amorphous Si69Ba24Mo7 oxide / ML-r²SCAN (remark: a learned potential made the glass) / ε(0): 7.35
amorphous Ga28As27Se45 / ML-r²SCAN (remark: a learned potential made the glass) / ε(0): 12.7